Estimates from a network trained on simulations (not simulated directly).

Formula	Symmetry	System	Functional	Remark	Result
Hg2As3Br	C2/c, No. 15	T/K = 300	ML-r2SCAN+rVV10	-	monoisotopic lattice thermal conductivity 1.09 W m-1 K-1
LiCrSe2	R-3m, No. 166	-	ML-r2SCAN meta-GGA	-	modulus of rigidity 36.0 GPa
amorphous Al0.52Si0.39Ta0.09OxNy (N/(N+O) = 0.14)	-	-	ML-HSE06 hybrid DFT	a learned potential made the glass	estimated band gap Eg including band-tail states 4.41 eV
WSe2	R3m, No. 160	selenium vacancy	ML-r2SCAN+rVV10 with HSE06 band edges	further charges may be stable	acceptor ionization energy (0/1-) 1.04 eV
Ba2SrMoO6	Fm-3m, No. 225	T/K = 300	ML-r2SCAN meta-GGA	-	monoisotopic lattice thermal conductivity 1.47 W m-1 K-1
MgSn2MoO6	R3	-	ML-r2SCAN+U	-	estimated E_gap 1.21 eV
Ti(0001)/1L GeS contact	-	-	ML-r2SCAN+rVV10 with HSE06 band edges	this method failed a lab check	Schottky barrier to the conduction band 1.35 eV
F-43m AlP(111)A on Pnma Ca2Ge(001)	-	-	ML-r2SCAN+rVV10 with HSE06 band edges	-	VBO (AlP − Ca2Ge) -1.59 eV
MoN(11-20)/CoGa(111), lattice match 3	-	-	ML-r2SCAN+rVV10	this method failed a lab check	work of separation 3.85 J/m^2
Cu2ZnGeSe4	I-42m	Ge on Zn's site, in the growth that favours it most	ML-r2SCAN with HSE06 band edges	further charges may be stable	formation energy ΔEf with the Fermi level at the center of the bandgap 0.91 eV
RbLaSnSe3	P21/m	-	ML-HSE06 hybrid DFT	-	ε∞ 5.91
LaScGaSnRu	P4mm	-	ML-r2SCAN meta-GGA	-	Drude plasma energy ħΩ_p 3.36 eV